Co(0001) in contact with SiC(10$\bar{1}$0) (4H structure) | ML-r2SCAN+rVV10 with HSE06 band edges | n-type Schottky barrier height 1.6 eV
NaSr2LaSn4O12 (P212121) | ML-r2SCAN | hole eff. mass 4 m_e
La5Gd3O12 (P1) | ML-r2SCAN0 | static ε$_r$ 15
film of V(110) on K$_2$Te(110) | ML-r2SCAN+rVV10 (remark: this method failed a lab check) | interface separation energy 1.1 J/m²
cobalt (P6$_3$/mmc), dilute limit of Sb doping | ML-r2SCAN | solution enthalpy referenced to the pure solute element 0.7 eV
monolayer Sb2Te3 on Mg(10-10) | ML-r2SCAN+rVV10 | unrelaxed work of separation W$_{sep}$ 0.8 J/m²
Li$_5$NbO$_5$ (C2/m) | ML-r2SCAN | hole eff. mass 2.2 m_e
Na$_2$HgSiO$_4$ (I$\bar{4}$) | ML-r2SCAN and HSE06 | static ε$_r$ 9
ThHf$_2$SiO$_8$ (I$\bar{4}$2m), at 300 K | ML-r2SCAN | phonon thermal conductivity of the isotopically pure crystal 4 W/(m·K)
junction between In$_{0.8125}$Al$_{0.1875}$As$_{0.8125}$Sb$_{0.1875}$ and AlSb grown on GaSb(001) | ML-HSE06 + SOC (remark: this method failed a lab check) | electron barrier from In$_{0.8125}$Al$_{0.1875}$As$_{0.8125}$Sb$_{0.1875}$ into AlSb 1.1 eV
Sr$_3$AsN (Pnma), $\mathrm{N_{Sr}}$ center, in the growth that favours it most | ML-r2SCAN with HSE06 band edges (remark: further charges may be stable) | E$_{form}$ (E$_F$ at midgap) 3.3 eV
Ni with Se in solid solution (900 K) | ML-r2SCAN | ΔG$_{seg}$ (bulk → GB) -0.9 eV
P-3m1 Sb2Te(0001) on Fd-3m MgCu2(100) | ML-r2SCAN+rVV10 (remark: this method failed a lab check) | interface separation energy 1.4 J/m²
LaHfRh (P4/nmm) | ML-r2SCAN | Drude plasma energy ħΩ_p 4.5 eV
Ca$_2$MgO$_2$F$_2$ (I4/mmm) | ML-GW (G₀W₀@HSE06) | estimated E$_{gap}$ 7.0 eV
Fe$_5$Zn$_2$B (I4/mcm), (101)-oriented surface | ML-r2SCAN | E$_{vac}$ − E$_F$ 4.3 eV
La$_4$Sn$_2$O$_7$ (C222) | ML-HSE06 | estimated E$_{gap}$ 0.3 eV
Be$_2$ZnPo$_3$ (Fdd2) | ML-r2SCAN | estimated E$_{gap}$ 1.6 eV
CrMo$_2$As (Cmcm), (001)-oriented surface | ML-r2SCAN | E$_{vac}$ − E$_F$ 4.3 eV
Rb$_2$NO$_3$F (Pnma) | ML-r2SCAN | formation energy from the elements -1.5 eV/atom
CaTiO$_3$(010) with a PrPt$_2$(100) overlayer | ML-r2SCAN+rVV10 with HSE06 band edges (remark: this method failed a lab check; 4f levels left out) | n-type Schottky barrier height 0.3 eV
LiCoF$_4$ (R$\bar{3}$m) | ML-r2SCAN+U | hole eff. mass 13 m_e
V2B3 on AlSb(001) | ML-r2SCAN with HSE06 band edges (remark: this method failed a lab check) | n-type Schottky barrier height 1.0 eV
Mn$_{10}$H$_3$Br$_2$Cl$_2$IN$_2$ (P1) | ML-HSE06 | estimated E$_{gap}$ 1.9 eV